LaPtSr(10-2) surface (P21/m) was studied in ML-r2SCAN+rVV10, where its work function Φ equals 2.7 eV.
amorphous Sb44Ta32Sc24 oxynitride with 34% N was studied in an ML model of a learned potential, where its density ρ equals 5.9 g/cm^3.
A N dopant on an O site in C12H10Dy2O16 (P-1) was studied in ML-HSE (remark: further charges may be stable; 4f levels left out), where its (+/0) level relative to the valence band maximum equals 2.2 eV.
monolayer SnSe on Mo(111) was studied in ML-r2SCAN+rVV10, where its work of separation without relaxation equals 3.8 J m⁻².
Within ML-r2SCAN+rVV10, Ba2Ca2Se5 (Pnma) is found to have a compression modulus of 40 GPa.
Within ML-r2SCAN+rVV10, R-3m YOF(0001) on P6/mmm NbAu2(10-10) (remark: this method failed a lab check) is found to have a work of separation of 1.2 J m⁻².
Within ML-GGA-PBEsol, C2Cr3Pt2 (P-3m1) is found to have a compression modulus of 286 GPa.
the junction between AlAsP (P content 37.5%) and Cd0.25Mg0.75S0.9375Te0.0625 (substrate: AlAs0.625P0.375(001)) was studied in ML-HSE06 + SOC (remark: this method failed a lab check), where its electron barrier from AlAs0.625P0.375 into Cd0.25Mg0.75S0.9375Te0.0625 equals 0.0 eV.
Within ML-r²SCAN, S6ScTm3 (Ia-3) is found to have a high-frequency dielectric constant ε∞ (r2SCAN) of 5.7.
Within ML-r²SCAN, the (100) surface of Ga2Co2Pb (P4/mbm) is found to have a work function Φ of 4.2 eV.
the junction between β-(Al0.75Ga0.25)2O3 and β-(Al0.75In0.25)2O3 (substrate: β-Al0.5In0.5GaO3(−201)) was studied in an ML model of a dielectric-dependent hybrid + SOC (remark: this method failed a lab check), where its electron barrier from β-Al1.5Ga0.5O3 into β-Al1.5In0.5O3 equals -0.1 eV.
Within ML-r2SCAN with HSE06 band edges, an O interstitial in CaO3Zr (Pm-3m) (optimal growth conditions for forming the defect) (remark: further charges may be stable) is found to have a formation energy (EF = Eg/2) of 0.5 eV.